orthorhombic Ni₅MgAs₄ in Cmc2₁, No. 36, neutral vacant magnesium site, Mg-rich growth conditions; ML-r2SCAN; E_f: 1.4 eV
tetragonal MoSnBiO₆ in P4₂nm, No. 102, neutral vacant oxygen site, O-rich growth conditions; ML-r2SCAN+U; E_f: 3.7 eV
orthorhombic TiHfLiN₃ in Cmcm, No. 63, neutral vacant nitrogen site, N-rich growth conditions; ML-r2SCAN; E_f: 2.7 eV
tetragonal Ni₅Co₂Si in P4/mmm, No. 123, neutral vacant cobalt site, Co-rich growth conditions; ML-r2SCAN; E_f: 1.4 eV
orthorhombic Al₃BC₃ in Imm2, No. 44, neutral vacant boron site, B-rich growth conditions; ML-r2SCAN; E_f: 4.0 eV
Ca2LaInTe4 in P2/m, neutral Te vacancy, Te-rich; ML-r2SCAN; E_f: 3.8 eV
AgZn3O4 in P42/mnm, neutral O vacancy, O-rich; ML-r2SCAN; E_f: 1.8 eV
orthorhombic TlAsO₄ in Cmcm, No. 63, neutral vacant thallium site, Tl-rich growth conditions; ML-r2SCAN+U; E_f: 6.8 eV